Rough figures, taken from calculations and perturbed at random

Crystal & Symmetry & System & Method & Remark & Result \\
\hline
rhombohedral LAO & R-3c & hydrogen hopping between interstitial positions, -1 charge state & approximate r2SCAN meta-GGA & - & E_mig within the (0 0 1) plane 0.92 eV \\
monoclinic ZrO2 & P21/c & N on O's site next to interstitial H & approximate HSE06 hybrid DFT & N_O–H_i(+5) may not be converged & pair binding energy (N(O)^4+ + H(i)^1+ -> (N(O)-H(i))^5+, energy cost of separating the pair) -0.56 eV \\
WS2 & P63/mmc & Ar migration by the interstitial mechanism, bulk 2H, charge 0 & approximate r2SCAN meta-GGA & r2SCAN's barrier changed by -0.38 eV from the smaller supercell to the larger, so it may not be converged in the cell's size & E_mig within the (0 0 1) plane 1.4 eV \\
rock-salt zirconium nitride & Fm-3m & helium hopping between interstitial positions & approximate r2SCAN meta-GGA & - & migration energy (E_m) for three-dimensional transport 1.26 eV \\
4H-SiC & P63mc & Al on Si's site next to B on C's site & approximate HSE06 hybrid DFT & - & (0/1-) defect level below the bottom of the conduction band 2.55 eV \\
α-quartz silica & P3_221 & complex of aluminum substituting for silicon and the sodium interstitial (Al(Si)–Na(i)) & approximate HSE06 hybrid DFT & - & pair binding energy (Al(Si)^1- + Na(i)^1+ -> (Al(Si)-Na(i))^0, energy cost of separating the pair) 1.32 eV \\
hexagonal gallium nitride & - & complex of cadmium substituting for gallium and the lithium interstitial (Cd(Ga)–Li(i)) & approximate HSE06 hybrid DFT & - & (1+/0) defect level above the top of the valence band -0.21 eV \\
diamond-cubic germanium & - & complex of boron at a substitutional site and the oxygen interstitial (B(Ge)–O(i)) & approximate HSE06 hybrid DFT & - & pair binding energy (Fermi level at the conduction band minimum, energy cost of separating the pair) 0.79 eV \\
baddeleyite-type hafnia & - & complex of calcium substituting for hafnium and indium substituting for hafnium (Ca(Hf)–In(Hf)) & approximate HSE06 hybrid DFT & the host may rearrange around Ca_Hf–In_Hf(-1) & (1-/3-) defect level below the bottom of the conduction band 4.3 eV \\
diamond cubic silicon & Fd-3m & complex of arsenic at a substitutional site and the carbon interstitial (As(Si)–C(i)) & approximate HSE06 hybrid DFT & - & (0/1-) defect level above the top of the valence band 0.86 eV \\
orthorhombic nickel monosilicide & Pnma & diffusion of silicon-site boron via silicon vacancies & approximate r2SCAN meta-GGA & - & E_m along [0 1 0] 1.09 eV \\
monoclinic HZO & Pc & complex of aluminum substituting for hafnium and fluorine substituting for oxygen (Al(Hf)–F(O)), an ordered alloy & approximate HSE06 hybrid DFT & - & (0/1-) defect level above the top of the valence band 5.21 eV \\
monoclinic gallium(III) oxide & - & complex of hafnium substituting for gallium and tin substituting for gallium (Hf(Ga)–Sn(Ga)) & approximate HSE06 hybrid DFT & - & pair binding energy (neutral defects, energy cost of separating the pair) -0.75 eV \\
cubic Y2O3 & Ia-3 & Si on Y's site next to interstitial H & approximate HSE06 hybrid DFT & - & (2+/0) defect level above the top of the valence band 3.29 eV \\
alpha-Al2O3 & R-3c & F on O's site next to Hf on Al's site & approximate HSE06 hybrid DFT & - & pair binding energy (F(O)^1+ + Hf(Al)^1+ -> (F(O)-Hf(Al))^2+, energy cost of separating the pair) -0.27 eV \\
zinc-blende ZnSe & F-43m & diffusion of zinc-site gallium via zinc vacancies, -1 charge state & approximate r2SCAN meta-GGA & - & migration energy (E_m) for three-dimensional transport 1.96 eV \\
BN & F-43m & Mg on B's site next to a vacancy of B & approximate HSE06 hybrid DFT & Mg_B–v_B(-4) may not be converged; Mg_B–v_B can rearrange into a lower defect & (3-/4-) defect level above the top of the valence band 5.38 eV \\
wurtzite AlN & P63mc & Si on Al's site next to interstitial N & approximate HSE06 hybrid DFT & - & (1+/0) defect level above the top of the valence band 1.51 eV \\
2H-tungsten diselenide & - & complex of nitrogen substituting for selenium and a tungsten-site vacancy (N(Se)–V(W)) & approximate HSE06 hybrid DFT & - & (1-/2-) defect level above the top of the valence band 0.89 eV \\
zinc-blende gallium arsenide & F-43m & nickel hopping between interstitial positions, +1 charge state, unpaired electrons: 1 & approximate r2SCAN meta-GGA & - & migration energy (E_m) for three-dimensional transport 0.45 eV \\
zircon-type ZrSiO4 & I4_1/amd & phosphorus hopping between interstitial positions, -1 charge state & approximate r2SCAN meta-GGA & - & E_m along [0 0 1] 0.88 eV \\
wurtzite zinc oxide & P6_3mc & complex of magnesium substituting for zinc and nitrogen substituting for oxygen (Mg(Zn)–N(O)) & approximate HSE06 hybrid DFT & the host may rearrange around Mg_Zn–N_O(+3); the host may rearrange around N_O(+3) & pair binding energy (Mg(Zn)^0 + N(O)^3+ -> (Mg(Zn)-N(O))^3+, energy cost of separating the pair) -0.46 eV \\
InGaZnO4 & P2/m & Al on Zn's site next to interstitial O, an ordered alloy & approximate HSE06 hybrid DFT & - & pair binding energy (neutral defects, energy cost of separating the pair) 0.02 eV \\
zircon-type hafnium silicate & - & complex of boron substituting for silicon and boron substituting for silicon (B(Si)–B(Si)) & approximate HSE06 hybrid DFT & the host may rearrange around B_Si–B_Si(+1); a lower state of B_Si–B_Si(+1) may be missing & pair binding energy (Fermi level at the valence band maximum, energy cost of separating the pair) 1.33 eV \\